Rough figures, taken from calculations and perturbed at random.

We consider a B–Mg defect pair (B_Ga–Mg_Ga) in GaAs, for which the approximate DFT (r2SCAN) minimum energy found with respect to the nearest pair for charge -1 and defect–defect distance 5.67 Å is about 0.00 eV.
In the approximate DFT (r2SCAN) description of a N–vacancy defect pair (N_O–V_O) in rhombohedral perovskite AlLaO3, the minimum energy found with respect to the nearest pair for charge +1 and defect–defect distance 4.74 Å is 0.53 eV.
We report the approximate DFT (r2SCAN) minimum energy found with respect to the nearest pair for charge +2 and defect–defect distance 5.45 Å for a Si–Si defect pair (Si_Ga–Si_Ga) in GaP as 0.02 eV.
Approximate DFT (r2SCAN) minimum energy found with respect to the nearest pair for charge -2 and defect–defect distance 4.7 Å for an O–vacancy defect pair (O_As–V_Ga) in GaAs: about 1.25 eV.
In approximate DFT (r2SCAN), the minimum energy found with respect to the nearest pair for charge +1 and defect–defect distance 4.31 Å associated with a Sc–vacancy defect pair (Sc_Zr–V_O) in monoclinic ZrO2 is about 0.86 eV.
In the approximate DFT (r2SCAN) description of a Cl–Ta defect pair (Cl_S–Ta_Mo) in 2H-MoS2 (P6_3/mmc), the minimum energy found with respect to the nearest pair for charge 0 and defect–defect distance 4.61 Å is about 0.39 eV.
Using approximate DFT (r2SCAN), we find that the minimum energy found with respect to the nearest pair for charge -2 and defect–defect distance 4.02 Å for an Al–N defect pair (Al_Hf–N_O) in monoclinic HfO2 is about -0.28 eV.
Result for a Cl–Na defect pair (Cl_O–Na_Zn) in ZnO, approximate DFT (r2SCAN) level, minimum energy found with respect to the nearest pair for charge 0 and defect–defect distance 4.57 Å: 0.37 eV.
Entry for B on Ga's site next to a vacancy of N in wurtzite GaN (P63mc): approximate DFT (r2SCAN) minimum energy found with respect to the nearest pair for charge +3 and defect–defect distance 4.54 Å = about 1.56 eV.
With the approximate DFT (r2SCAN) functional, the minimum energy found with respect to the nearest pair for charge 0 and defect–defect distance 4.37 Å for Mg on Al's site next to Si on Al's site in wurtzite AlN (P63mc) works out to about 0.37 eV.
We consider an Al–Si defect pair (Al_Ge–Si_Ge) in Ge, for which the approximate DFT (r2SCAN) minimum energy found with respect to the nearest pair for charge -1 and defect–defect distance 4.01 Å is about -0.23 eV.
